ML estimates for materials that may not exist (not simulated directly)

Calculations on KVP2O7 (space group P21/c) with ML-r2SCAN+U shifted to the HSE06 gap yield an energy at which direct absorption first reaches 10 per micrometre of 5.15 eV. With ML-r2SCAN+rVV10 shifted to the HSE06 gap, we obtain for La2H4K2Cl2O5 (space group P21/c) an energy at which direct absorption first reaches 10 per micrometre of 6.98 eV. Calculations on ThU4O10 (space group R-3) with ML-r2SCAN+U shifted to the HSE06 gap yield an energy at which direct absorption first reaches 10 per micrometre of 2.60 eV. With ML-r2SCAN+rVV10 shifted to the HSE06 gap, we obtain for Ag2SnTe2Se (space group Cmc21) an energy at which direct absorption first reaches 10 per micrometre of 1.46 eV. Calculations on Rb3Pu(SiO4)2 (space group C2/m) with ML-r2SCAN shifted to the HSE06 gap yield an energy at which direct absorption first reaches 10 per micrometre of 3.69 eV. With ML-r2SCAN shifted to the HSE06 gap, we obtain for TlRh5S8 (space group C2/m) an energy at which direct absorption first reaches 10 per micrometre of 1.71 eV. With ML-r2SCAN shifted to the HSE06 gap, we obtain for KPd2F5 (space group Imma) an energy at which direct absorption first reaches 10 per micrometre of 3.36 eV. Calculations on SrCa(CO3)2 (space group P21/m) with ML-r2SCAN shifted to the HSE06 gap yield an energy at which direct absorption first reaches 10 per micrometre of 8.05 eV. Calculations on KMg2BiSe4 (space group I-42m) with ML-r2SCAN+rVV10 shifted to the HSE06 gap yield an energy at which direct absorption first reaches 10 per micrometre of 2.69 eV. With ML-r2SCAN shifted to the HSE06 gap, we obtain for CdAg2H5NF6 (space group P1) an energy at which direct absorption first reaches 10 per micrometre of 5.53 eV. With ML-r2SCAN+rVV10 shifted to the HSE06 gap, we obtain for C6H2O2N2I2 (space group P-1) an energy at which direct absorption first reaches 10 per micrometre of 2.44 eV. With ML-r2SCAN shifted to the HSE06 gap, we obtain for SrPtF6 (space group R-3m) an energy at which direct absorption first reaches 10 per micrometre of 6.38 eV. With ML-r2SCAN+rVV10 shifted to the HSE06 gap, we obtain for C20H36N6NiS2 (space group P-1) an energy at which direct absorption first reaches 10 per micrometre of 4.94 eV. Calculations on TeSe3F16 (space group Pmm2) with ML-r2SCAN shifted to the HSE06 gap yield an energy at which direct absorption first reaches 10 per micrometre of 6.37 eV. Calculations on Ca3Al2N4 (space group Pnnm) with ML-r2SCAN shifted to the HSE06 gap yield an energy at which direct absorption first reaches 10 per micrometre of 4.34 eV. Calculations on C16H20Cl2AgN4O10 (space group P-1) with ML-r2SCAN+rVV10 shifted to the HSE06 gap yield an energy at which direct absorption first reaches 10 per micrometre of 4.16 eV.